Formula; Symmetry; Case; Method; Remark; Result
amorphous lanthanum germanium titanium oxynitride (La0.48Ge0.48Ti0.04O0.88N0.587); -; -; ML-r2SCAN; a learned potential made the glass; estimated gap with tail states 2.77 eV
SrZrxHf1−xO3 (x = 0.75)/SrSnO3 heterojunction grown on Ba0.5Pb0.5Hf0.75Ti0.25O3(001); -; -; an ML model of a dielectric-dependent hybrid + spin-orbit coupling; this method failed a lab check; barrier height for holes going from SrZr0.75Hf0.25O3 to SrSnO3 0.11 eV
NiAl(110) contact to PdSe2 monolayer; -; -; ML-r²SCAN+rVV10; -; unrelaxed separation energy per unit area 2.63 J m-2
GaAs(110) with a Ru2Si(001) overlayer; -; -; ML-r²SCAN+rVV10; this method failed a lab check; interfacial work of separation 2.27 J m-2
tristrontium tungstate (Sr3WO6); P2_1/c; -; ML-r2SCAN; -; bulk modulus B 118 GPa
stack with a mixed oxide of indium (50%) and magnesium (50%) between amorphous SiO2 and amorphous HfO2; -; -; ML-r2SCAN; "a learned potential made the glass; this method failed a lab check; the HfO2 is largely crystalline"; threshold voltage shift -0.270 V
Y3GaO6; Cmc21; interstitial O; ML-r²SCAN with HSE06 band edges; further charges may be stable; E(0/−1) - E_VBM 2.34 eV
erbium digermanate (Er2Ge2O7); R3m; (0001) surface plane, from the bulk band edges; ML-HSE06; 4f levels left out; valence band maximum below the vacuum level 7.79 eV
CaAlZn2Si2P3; C2; -; ML-GW (G₀W₀@r²SCAN); -; estimated bandgap energy 1.12 eV
C16H20N2O; C2; (130) surface, from the bulk band edges; ML-HSE06; -; valence band maximum below the vacuum level 5.76 eV
CeSb2; Cmce; (111) surface; ML-r²SCAN+rVV10; -; WF 3.97 eV
Ac3CF5; C2/c; -; ML-r2SCAN; -; effective mass of holes 5.0 m_0
Li2NiMn(SbO4)2; P2_1/m; (10-2) surface plane; ML-r²SCAN+U; -; valence band maximum below the vacuum level 4.79 eV
amorphous silicon tantalum oxynitride (Si0.9Ta0.1O1.813N0.158); -; -; ML-r2SCAN; a learned potential made the glass; estimated gap with tail states 3.22 eV
TaFeNiAl; F-43m; (110) surface plane; ML-RPBE; -; DFT (RPBE) adsorption energy for H* -0.74 eV
PbWTe3; P-1; (001) surface plane; ML-r²SCAN+rVV10; -; WF 4.53 eV
Zr4BN3; Cmcm; (021) surface; ML-r2SCAN; -; surface energy 1.86 J m-2
amorphous Ge0.83Bi0.17O1.92; -; -; ML-r²SCAN+rVV10; a learned potential made the glass; formation energy per atom (E_form) -1.66 eV atom⁻¹
Cs2RbAg2Br7; I4/mmm; -; ML-HSE06; -; estimated bandgap energy 0.00 eV
Ho on a ZnO(0001) substrate; -; -; ML-r2SCAN; -; specific interfacial energy -7.10 J m-2
W2As3TeSe3; P312; interstitial B; an ML model of the study of a defect (r²SCAN+rVV10, against HSE06's band edges); further charges may be stable; formation energy of the defect with the Fermi level at mid-gap, under growth conditions that favour it 3.10 eV
amorphous Te63Zn30Ti7 oxide; -; -; ML-r²SCAN+rVV10; a learned potential made the glass; formation energy per atom (E_form) -1.38 eV atom⁻¹
B-terminated AlB2(10−14)–Pb(001) interface; -; -; ML-r²SCAN+rVV10; this method failed a lab check; interfacial work of separation 1.15 J m-2
C18H30TlN4O6S2; P-1; -; ML-HSE06; -; estimated bandgap energy 3.92 eV